Neural-network predictions for known or invented materials (not first-principles results).

Calculations on the germanium/In0.5Al0.3125Ga0.1875P interface on GaAs(001) with ML-HSE06 + spin-orbit coupling (remark: this method failed a lab check) yield an electron barrier from the first layer into the second of 0.23 eV.
With an ML model of a dielectric-dependent hybrid + spin-orbit coupling, we obtain for the Sr0.5Pb0.5ZrO3/potassium niobate interface on SrTiO3(001) (remark: this method failed a lab check) an electron barrier from the first layer into the second of -2.13 eV.
Calculations on the (10-13) surface of ScMgB4 (P6/mmm) with ML-r2SCAN meta-GGA yield a work function of 3.64 eV.
Calculations on a Si_Te center in MgCd3Te4 (Amm2, #38) with an ML model of the study of a defect (r²SCAN+rVV10, against HSE06's band edges, with one trapped carrier's self-interaction removed) (remark: further charges may be stable) yield a defect's formation energy in mid-gap, under the growth that favours it of 2.46 eV.